Neural-network predictions.

## CaCo$_{2}$O$_{4}$ [Imma, orthorhombic]
ML-r2SCAN results
energy of formation: -1.79 eV per atom

## PbCu$_{2}$S$_{3}$ [Pma2, orthorhombic]
ML-r2SCAN results
energy of formation: -0.31 eV per atom